WSSe monolayer (Se side down)/NbSe$_2$ was studied in ML-r2SCAN+rVV10, where its rigid work of separation equals 0.3 J m-2.
phosphorene monolayer/VS$_2$ was studied in ML-r2SCAN+rVV10, where its rigid work of separation equals 0.3 J m-2.